Approximate values from a learned model for known or invented materials

We ran ML-DFT-r2SCAN on the Mg-Ni-Sn compound MgNi$_2$Sn$_2$ in P$\bar{3}$m1 and found that its bulk modulus B$_0$ is 103 GPa.
When strontium manganese niobium oxide (Sr$_{23}$MnNb$_4$O$_{32}$) in P1 is calculated with ML-DFT-r2SCAN, the bulk modulus B$_0$ is 94 GPa.
We ran ML-DFT-r2SCAN on lithium palladium telluride (LiPd$_6$Te) in I4/mmm and found that its bulk modulus B$_0$ is 139 GPa.
When Nb3Zn2N in P4132 is calculated with ML-DFT-r2SCAN, the bulk modulus B$_0$ is 207 GPa.
We ran ML-DFT-r2SCAN on KMgClF$_2$ in Cmce and found that its bulk modulus B$_0$ is 48.2 GPa.
We ran ML-DFT-r2SCAN on Ca4DyIn in P4/mmm and found that its bulk modulus B$_0$ is 25.6 GPa.
When barium zinc iodide (Ba$_5$ZnI$_4$) in I4/m is calculated with ML-r2SCAN+rVV10, the bulk modulus B$_0$ is 20.6 GPa.
We ran ML-r2SCAN+rVV10 on La6Pt3Rh2 in R-3m and found that its bulk modulus B$_0$ is 60 GPa.